Machine-learning estimates for real and hypothetical materials

When orthorhombic Hf$_2$N$_2$O (space group Immm, orthorhombic) is calculated with ML-r2SCAN meta-GGA, the vibrational energy at 0 K is 68.0 meV per atom.
When BeBi5Mo2O13 (space group P1) is calculated with ML-r2SCAN meta-GGA, the vibrational energy at 0 K is 59.9 meV per atom.
When monoclinic In$_6$S$_7$ (space group P2$_1$/m, monoclinic) is calculated with ML-r2SCAN+rVV10, the vibrational energy at 0 K is 30.8 meV per atom.
We ran ML-r2SCAN meta-GGA on triclinic Mg$_3$Be$_3$Ge$_6$Sb$_4$As$_8$ (space group P$\bar{1}$, triclinic) and found that its vibrational energy at 0 K is 37.7 meV per atom.
We ran ML-r2SCAN meta-GGA on hexagonal RbLiSO$_4$ (space group P6$_3$, hexagonal) and found that its vibrational energy at 0 K is 84 meV per atom.
We ran ML-r2SCAN meta-GGA on orthorhombic KCd(OCN)$_3$ (space group Pnma, orthorhombic) and found that its vibrational energy at 0 K is 107 meV per atom.
We ran ML-r2SCAN+U on triclinic SrCrBi$_2$O$_7$ (space group P$\bar{1}$, triclinic) and found that its vibrational energy at 0 K is 59.0 meV per atom.
We ran ML-r2SCAN meta-GGA on Ba2Ge3O8 (space group C2/m) and found that its vibrational energy at 0 K is 65.7 meV per atom.
When trigonal Al$_4$Se$_3$SO$_{16}$F$_4$ (space group P$\bar{3}$m1, trigonal) is calculated with ML-r2SCAN meta-GGA, the vibrational energy at 0 K is 86 meV per atom.
When orthorhombic BaCd$_2$SeS$_2$ (space group Cmc2$_1$, orthorhombic) is calculated with ML-r2SCAN+rVV10, the vibrational energy at 0 K is 26.2 meV per atom.
We ran ML-r2SCAN+rVV10 on trigonal ordered Mg$_{0.75}$Zn$_{0.25}$Te (space group P3m1, trigonal) and found that its vibrational energy at 0 K is 28.2 meV per atom.
When orthorhombic ZnMn$_2$PtO$_6$ (space group Cmmm, orthorhombic) is calculated with ML-r2SCAN meta-GGA, the vibrational energy at 0 K is 68.3 meV per atom.
We ran ML-r2SCAN meta-GGA on monoclinic Mg$_3$Os$_2$O$_8$ (space group C2/m, monoclinic) and found that its vibrational energy at 0 K is 73.0 meV per atom.
When monoclinic AgSrInTe$_3$ (space group Cm, monoclinic) is calculated with ML-r2SCAN+rVV10, the vibrational energy at 0 K is 17.6 meV per atom.
We ran ML-r2SCAN+U on monoclinic CsFePO$_5$ (space group P2$_1$/c, monoclinic) and found that its vibrational energy at 0 K is 76 meV per atom.
We ran ML-r2SCAN meta-GGA on monoclinic ScSnTe$_6$ (space group P2/m, monoclinic) and found that its vibrational energy at 0 K is 18.7 meV per atom.
We ran ML-r2SCAN meta-GGA on Lu2Ge2O7 (space group C2/m) and found that its vibrational energy at 0 K is 69.4 meV per atom.
When DyTaNbInO8 (space group P-1) is calculated with ML-r2SCAN meta-GGA, the vibrational energy at 0 K is 66.6 meV per atom.
When tetragonal AgMnIn$_2$Se$_4$ (space group I$\bar{4}$, tetragonal) is calculated with ML-r2SCAN+rVV10, the vibrational energy at 0 K is 22.9 meV per atom.
When rhombohedral Fe$_7$Co$_3$Si$_3$ (space group R$\bar{3}$m, rhombohedral) is calculated with ML-r2SCAN meta-GGA, the vibrational energy at 0 K is 46.7 meV per atom.
When orthorhombic RbTeF$_5$ (space group Pnma, orthorhombic) is calculated with ML-r2SCAN meta-GGA, the vibrational energy at 0 K is 43.0 meV per atom.
When ZrPd2Sr (space group Fm-3m) is calculated with ML-r2SCAN meta-GGA, the vibrational energy at 0 K is 19.5 meV per atom.
When monoclinic YBe$_2$TlB$_2$W$_2$O$_{13}$ (space group C2, monoclinic) is calculated with ML-r2SCAN meta-GGA, the vibrational energy at 0 K is 91 meV per atom.
We ran ML-r2SCAN+U on triclinic Ba$_6$Mn$_3$VAuO$_{16}$ (space group P$\bar{1}$, triclinic) and found that its vibrational energy at 0 K is 58.2 meV per atom.
We ran ML-r2SCAN meta-GGA on Hf2B (space group P-6m2) and found that its vibrational energy at 0 K is 45.5 meV per atom.
We ran ML-r2SCAN meta-GGA on rhombohedral WOI$_2$ (space group R$\bar{3}$, rhombohedral) and found that its vibrational energy at 0 K is 35.3 meV per atom.
We ran ML-r2SCAN meta-GGA on tetragonal FeRh$_2$O$_4$ (space group I4$_1$/amd, tetragonal) and found that its vibrational energy at 0 K is 68.9 meV per atom.
When triclinic K$_6$RbHf$_3$B$_2$F$_{25}$ (space group P1, triclinic) is calculated with ML-r2SCAN meta-GGA, the vibrational energy at 0 K is 55.8 meV per atom.
We ran ML-r2SCAN meta-GGA on orthorhombic Mg$_3$TiC$_3$ (space group Cmcm, orthorhombic) and found that its vibrational energy at 0 K is 72.1 meV per atom.
We ran ML-r2SCAN+rVV10 on triclinic Ge$_2$H$_3$CPO$_3$Br$_2$ (space group P$\bar{1}$, triclinic) and found that its vibrational energy at 0 K is 122 meV per atom.
When monoclinic Ca$_3$Zn$_2$O$_5$ (space group P2$_1$/m, monoclinic) is calculated with ML-r2SCAN meta-GGA, the vibrational energy at 0 K is 54.5 meV per atom.
When orthorhombic BaMn (space group Cmcm, orthorhombic) is calculated with ML-r2SCAN meta-GGA, the vibrational energy at 0 K is 17.1 meV per atom.